Estimates, from a fitted model

# ML-estimated bandgap [electron volts]; ML-estimated nanoindentation hardness [gigapascals]; ML-estimated bulk modulus [GPa]
Ba2PrInTe5 = 1.36 1.76 32.3
AgLaO2 = 3.60 3.76 94
EuIr4In2P4 = 0.45 7.8 148
NaSnSb = 0.38 1.38 25.9
Li0.06Rb1.94Na4Co2O5 = 1.64 2.68 47.0
YbGaO3 = 3.95 12.5 192
YAg0.8Li0.2S2 = 2.42 2.53 64
Rb2Pt0.85Pd0.15I6 = 1.19 0.67 14.5
Sr3Co2I2O5 = 2.10 3.76 61
OsTe3Br5 = 1.10 1.10 14.9
LiCa6Ta3O14 = 5.04 7.3 113
Sr5Sn2.75Pb0.25 = 0.49 1.68 31.0
Na6TaInW2O11 = 2.89 5.4 89
Tl2Zn3Te4 = 1.39 1.01 27.3
P4_2/mnm Ti0.9Sn0.1S2 = 0.61 1.94 52
Tl9Tb0.96Pr0.04Te6 = 0.50 1.10 29.7